technetium cobalt silicide (TcCoSi₄) in I4/mcm was studied in ML-DFT (r2SCAN), where its heat of formation equals -0.27 eV/atom.
Within ML-r2SCAN+rVV10, Y₅In₂Bi₂ intermetallic in Cmce is found to have a heat of formation of -0.85 eV/atom.
EuAgIn₂ intermetallic in Cmcm was studied in ML-DFT (r2SCAN), where its heat of formation equals -0.47 eV/atom.
Within ML-DFT (r2SCAN), CeCdBi in F-43m is found to have a heat of formation of -0.63 eV/atom.
Within ML-DFT (r2SCAN), Sr₂ZrAl₂ intermetallic in Immm is found to have a heat of formation of -0.15 eV/atom.
Ba₈Sb₅Te in I4̄ was studied in ML-r2SCAN+rVV10, where its heat of formation equals -1.42 eV/atom.
Within ML-DFT (r2SCAN), Zr₃Cu₅Al₆ intermetallic in P3₁21 is found to have a heat of formation of -0.43 eV/atom.
Ca₂P₂O₅ in Pnma was studied in ML-DFT (r2SCAN), where its heat of formation equals -2.63 eV/atom.